Estimated by a model fitted to DFT

[estimated r2SCAN+rVV10] tetragonal Gd2BiO2(101) grown on orthorhombic NiSi(111): ideal work of separation (W_sep) = 1.7 J/m^2
[estimated r2SCAN+rVV10] trigonal Ta2C(0001) grown on cubic Na(111): ideal work of separation (W_sep) = 1.6 J/m^2